At the ML-r2SCAN meta-GGA level, a (1 1 0)-oriented surface of SrSnO3 [Pnma, orthorhombic] (from the bulk band edges) shows an IP of 5.75 eV.

At the ML-DFT (PBEsol) level, a (1 0 1)-oriented surface of MgO2Si2 [I4/mmm, tetragonal] shows a surface energy σ of 0.53 J/m2.

According to ML-r2SCAN+rVV10, melt-quenched amorphous PSiOx (P:Si = 86:14) (remark: a learned potential made the glass) has a Young's modulus of elasticity of 55 GPa.

At the ML-r2SCAN+rVV10 with HSE06 band edges level, P63/m Nb3Te4(10-10) on P63/mmc WS2(0001) (remark: this method failed a lab check) shows a ΦBn of 0.47 eV.

According to ML-r2SCAN+rVV10 with HSE06 band edges, the fcc Pt(100)/cubic SrTe(100) interface (remark: this method failed a lab check) has a ΦBn of 0.84 eV.

According to ML-r2SCAN meta-GGA, CaPd2In3 [Pn-3m, cubic] has a formation energy from the elements of -0.61 eV per atom.

According to an ML model of a dielectric-dependent hybrid+SOC, a β-In0.25Al0.75GaO3/β-Ga1.25Al0.75O3 heterostructure (substrate: β-Al1.5In0.25Ga0.25O3(010)) (remark: this method failed a lab check) has an electron barrier from the first layer into the second layer of 0.32 eV.

At the ML-r2SCAN and r2SCAN+rVV10 level, Ba2MgP2 [Cmc21] shows a low-frequency dielectric constant of 15.5.

According to ML-r2SCAN+U, the (110) surface of Mg2GaO2(BO3) [Pbam] has an IP of 5.92 eV.

At the ML-HSE06 hybrid DFT level, Cu2As4S3Cl2 [P21/m] shows an estimated Eg of 2.33 eV.

At the ML-r2SCAN+rVV10 level, a (1 1 0)-oriented surface of CaAuAs [Imm2, orthorhombic] shows a surface energy σ of 0.86 J/m2.

At the ML-r2SCAN+rVV10 level, MgBe2As2 [P-3m1, trigonal] (remark: without LO-TO splitting) shows a highest Γ-point phonon frequency of 486 1/cm.